Crystal & Symmetry & System & Functional & Remark & Result \\
\hline
junction between β-AlGaO$_{3}$ and β-Ga$_{2}$O$_{3}$, strained to β-Al$_{0.5}$Ga$_{1.5}$O$_{3}$ (010) & - & - & an ML model of a dielectric-dependent hybrid+SOC & this method failed a lab check & hole barrier from the first layer into the second 0.00 eV \\
Hf8N5 & P-4m2 & - & ML-r²SCAN & - & phonon-limited resistivity at 300 K 57 μΩ cm \\
orthorhombic CuNi$_{2}$P$_{2}$ & Cmcm & - & ML-r²SCAN & - & bulk modulus 164 GPa \\
cubic magnesium sulfide (100) with an orthorhombic BaPd(010) overlayer & - & - & ML-r2SCAN+rVV10 with HSE06 band edges & this method failed a lab check & electron barrier 0.65 eV \\
green phase BaTm$_{2}$CuO$_{5}$ & - & Cu–Tm exchange defect, charge: 0 & ML-r²SCAN & - & energy to exchange two nearby atoms 2.06 eV \\
In0.25Ga0.75As/In0.5Al0.5P on Al0.375Ga0.625As(001) & - & - & ML-HSE06+SOC & this method failed a lab check & hole barrier from the first layer into the second 0.87 eV \\
Sc4As2S3 & P-3m1 & - & ML-HSE06 & - & predicted band gap 0.59 eV \\
triclinic Au$_{3}$GaBaSe$_{3}$S & P$\bar{1}$ & - & ML-r2SCAN and r2SCAN+rVV10 & - & electronic permittivity 7.09 \\
orthorhombic In$_{2}$MgSiN$_{4}$ & Pmn2$_{1}$ & - & ML-r²SCAN & - & static permittivity 10.0 \\
Ba0.5Sr0.5TiO3/CaSnO3 on YAl0.25Lu0.75O3(001) & - & - & an ML model of a dielectric-dependent hybrid+SOC & this method failed a lab check & hole barrier from the first layer into the second 1.11 eV \\
trigonal platinum disulfide (0001)/cubic lead titanate (100) & - & - & ML-r2SCAN+rVV10 & this method failed a lab check & work of separation 0.50 J/m² \\
orthorhombic W$_{4}$Fe$_{12}$CO & Pmmm & - & ML-r²SCAN & - & phonon-limited resistivity at 300 K 58 μΩ cm \\
P-6m2 NbN(10-11) on Cmc21 MoP2(010), fit 2 & - & - & ML-r2SCAN+rVV10 & this method failed a lab check & work of separation 3.10 J/m² \\
hexagonal Os$_{3}$NiY$_{2}$ & P6$_{3}$/mmc & - & ML-r²SCAN & - & energy of formation -0.32 eV/atom \\
tetragonal Pd$_{2}$NbTi & P4/mmm & - & ML-r²SCAN & - & plasma frequency 5.50 eV \\
monoclinic AgYSeS & P2$_{1}$ & - & ML-HSE06 & - & electronic permittivity 6.95 \\
junction between β-Al$_{1.25}$In$_{0.25}$Ga$_{0.5}$O$_{3}$ and β-Al$_{1.5}$In$_{0.5}$O$_{3}$, strained to β-Al$_{1.25}$Ga$_{0.75}$O$_{3}$ (001) & - & - & an ML model of a dielectric-dependent hybrid+SOC & this method failed a lab check & hole barrier from the first layer into the second -0.01 eV \\
tetragonal Bi$_{4}$Pd$_{4}$La (301) surface & I4/m & - & ML-r2SCAN+rVV10 & - & surface energy 0.79 J/m2 \\
monoclinic GaYCs$_{2}$Br$_{6}$ & P2$_{1}$/c & - & ML-r2SCAN+rVV10 & - & bulk modulus 18.3 GPa \\
orthorhombic Ga$_{4}$LaNaS$_{8}$ & Fddd & missing sulfur atom (v$_{\mathrm{S}}$) & ML-r2SCAN with HSE06 band edges & further charges may be stable & transition level above valence band (0/-1) 2.83 eV \\
cubic aluminum antimonide (110) with a tetragonal yttrium disilicide (001) overlayer & - & - & ML-r2SCAN+rVV10 with HSE06 band edges & this method failed a lab check & electron barrier 0.95 eV \\
tetragonal Rh$_{2}$Os & P4/mmm & pair of Os_Rh and Rh_Os antisite defects, charge: 0 & ML-r²SCAN & - & energy to exchange two nearby atoms 0.24 eV \\
monoclinic ordered Sc$_{3}$Te$_{0.5}$Se$_{1.5}$ (12$\bar{1}$) surface & P2$_{1}$/m & - & ML-r²SCAN & - & work function 3.24 eV \\
monoclinic Sr$_{3}$B$_{2}$As$_{4}$ (11$\bar{3}$) surface & C2/c & - & an ML model of the study of adsorption in HSE06+D4 (starting from r2SCAN's structures) & - & adsorption energy of F by HSE06+D4 -1.34 eV \\
GeS & Pnma & Ge and S on each other's sites, charge: 0 & ML-r2SCAN+rVV10 & - & energy to exchange two nearby atoms 2.82 eV \\
amorphous Hf55Mg39La6 oxide & - & - & ML-r2SCAN+rVV10 & a learned potential made the glass & Young's modulus 136 GPa \\
CoNiAs & P-62m & (11-21) surface & ML-RPBE & - & adsorption energy of N by RPBE -0.16 eV \\
La2IrInC & P4/mmm & (100) surface & ML-RPBE & - & adsorption energy of O by RPBE -1.82 eV \\
amorphous Ti0.6La0.4O1.31N0.33 on GaN & - & - & ML-r2SCAN with hybrid band edges & a learned potential made the glass; this method failed a lab check & electron barrier 0.86 eV \\
trigonal calcium magnesium nitride (0001) on orthorhombic SrSi$_{6}$N$_{8}$(110), coincidence cell 2 & - & - & ML-r2SCAN+rVV10 with HSE06 band edges & - & valence offset (film less substrate) 0.91 eV \\
orthorhombic SnRb$_{2}$As$_{2}$ & Ibam & - & ML-evGW0 & - & predicted band gap 2.16 eV \\
orthorhombic AlBa$_{3}$S$_{4}$Cl & Pnma & - & ML-r2SCAN+rVV10 & - & predicted band gap 3.68 eV \\